Output of a DFT surrogate for materials that may not exist.

compound & space group & theory & enthalpy of formation [eV per atom] \\
\hline
NaScS4 & Cmmm & ML-r2SCAN & -1.23 \\
K4Na2VCrBr12 & P21, no. 4 & ML-r2SCAN+U+rVV10 & -1.55 \\